- lanthanum diphosphide (space group P2₁/c), V_P defect: ML-DD-RSH-CAM (remark: further charges may be stable) transition level above valence band (+1/0) 0.49 eV
- lanthanum fluoride selenide (space group P4/nmm), V_Se defect: ML-r²SCAN with HSE06 band edges (remark: further charges may be stable) transition level above valence band (+1/0) 2.03 eV
- ZnB₂Se₄ (space group I4̄), Bᵢ defect: ML-HSE06 (remark: further charges may be stable) transition level above valence band (+1/0) 1.63 eV
- BaYCuTe3 (space group Cmcm), I on Te's site: ML-r²SCAN+rVV10 with HSE06 band edges (remark: further charges may be stable) transition level above valence band (+1/0) 1.09 eV
- NbAl₃Ca₃Ge₂O₁₄ (space group P321), Sb_Ge defect: ML-r²SCAN with HSE06 band edges (remark: further charges may be stable) transition level above valence band (+1/0) 4.12 eV
- baghdadite (ZrCa₃Si₂O₉), F_O defect: ML-HSE06 (remark: further charges may be stable) transition level above valence band (+1/0) 5.41 eV
- BaTiF6 (space group R-3m), O on F's site: ML-HSE06 (remark: further charges may be stable) transition level above valence band (+1/0) 1.87 eV
- Ruddlesden-Popper Al₂Sm₂SrO₇, V_Sm defect: ML-r²SCAN with HSE06 band edges (remark: further charges may be stable; 4f levels left out) transition level above valence band (+1/0) 0.55 eV
- rubidium tantalate (space group C2/m), Ti_Ta defect: ML-HSE06 (remark: further charges may be stable) transition level above valence band (+1/0) 1.06 eV
- BiKGeTe₃ (space group P3m1), V_Bi defect: ML-DD-RSH-CAM (remark: further charges may be stable) transition level above valence band (+1/0) 0.32 eV
- barium tetratitanate (space group Pmmn), Nb_Ti defect: ML-DD-RSH-CAM (remark: further charges may be stable) transition level above valence band (+1/0) 4.49 eV
- O₄F₆AgN₃ (space group I4̄2d), V_N defect: ML-HSE06 (remark: further charges may be stable) transition level above valence band (+1/0) 0.36 eV
- LiCaAs (lithium calcium arsenide) (space group P6̄m2), Ca_Li defect: ML-HSE06 (remark: further charges may be stable) transition level above valence band (+1/0) 1.21 eV
- cadmium telluride (space group P6₄22), As_Te defect: ML-HSE06 (remark: further charges may be stable) transition level above valence band (+1/0) 0.09 eV
- Bi2Ti2O7 (space group C2/m), Si on Ti's site: ML-r²SCAN with HSE06 band edges (remark: further charges may be stable) transition level above valence band (+1/0) 0.55 eV
- potassium tellurite (space group P3̄), Hᵢ defect: ML-r²SCAN with HSE06 band edges (remark: further charges may be stable) transition level above valence band (+1/0) 3.00 eV
- ZnMn₂SbO₆ (space group P2₁/c), Sb_Mn defect: ML-r²SCAN with HSE06 band edges (remark: further charges may be stable) transition level above valence band (+1/0) 2.54 eV
- RaMgF₄ (radium magnesium fluoride) (space group Cmc2₁), Raᵢ defect: ML-DD-RSH-CAM (remark: further charges may be stable) transition level above valence band (+1/0) 8.97 eV
- tungsten dinitride (space group Fd3̄m), S_N defect: ML-r²SCAN with HSE06 band edges (remark: further charges may be stable) transition level above valence band (+1/0) 1.36 eV
- Be₂Si₃O₈ (space group C2), Oᵢ defect: ML-HSE06 (remark: further charges may be stable) transition level above valence band (+1/0) 1.13 eV
- CaGa₂As₂ (calcium gallium arsenide) (space group R3̄m), Se_As defect: ML-DD-RSH-CAM (remark: further charges may be stable) transition level above valence band (+1/0) 0.38 eV
- ordered PbZr₀.₅Hf₀.₅O₃ (space group P4mm), Hᵢ defect: ML-r²SCAN with HSE06 band edges (remark: further charges may be stable) transition level above valence band (+1/0) 3.11 eV
- HgBe₂Te₃ (mercury beryllium telluride) (space group Cc), Te_Hg defect: ML-r²SCAN+rVV10 with HSE06 band edges (remark: further charges may be stable) transition level above valence band (+1/0) 0.42 eV
- Cu2ZnSiTe3S (space group Cm), Li on Zn's site: ML-DD-RSH-CAM (remark: further charges may be stable) transition level above valence band (+1/0) 0.01 eV
- Sn₃Ca₃As₄S₃₁ (space group P2₁/c), La_Ca defect: ML-HSE06 (remark: further charges may be stable) transition level above valence band (+1/0) 1.96 eV
- NaYIn₂Br₆ (sodium yttrium indium bromide) (space group R3), Br_Y defect: ML-r²SCAN+rVV10 with HSE06 band edges (remark: further charges may be stable) transition level above valence band (+1/0) 0.72 eV
- magnesium metasilicate (space group C2/c), N_O defect: ML-r²SCAN with HSE06 band edges (remark: further charges may be stable) transition level above valence band (+1/0) 1.04 eV
- Cd₂Ti₃O₈ (cadmium titanium oxide) (space group P4₃32), Br_O defect: ML-r²SCAN with HSE06 band edges (remark: further charges may be stable) transition level above valence band (+1/0) 3.83 eV
- Ca₃MnO₄ (calcium manganese oxide) (space group I4₁/a), Oᵢ defect: ML-DD-RSH-CAM (remark: further charges may be stable) transition level above valence band (+1/0) 1.07 eV
- ordered Hg₀.₅Cd₀.₂₅Zn₀.₂₅S (space group I4̄2m), Pm_Zn defect: ML-r²SCAN with HSE06 band edges (remark: further charges may be stable; 4f levels left out) transition level above valence band (+1/0) 1.36 eV
- HfS2 (space group P-3m1), Mn on Hf's site: ML-HSE06 (remark: further charges may be stable) transition level above valence band (+1/0) 0.01 eV
- AcGaF₆ (actinium gallium fluoride) (space group R3̄m), V_F defect: ML-HSE06 (remark: further charges may be stable) transition level above valence band (+1/0) 6.36 eV